Predictions of a model fitted to DFT for known or invented materials

Q: What does ML-r²SCAN give for a dilute W impurity in Rh [Fm$\bar{3}$m, no. 225]?
A: The enthalpy of solution from the pure element is -1.14 eV.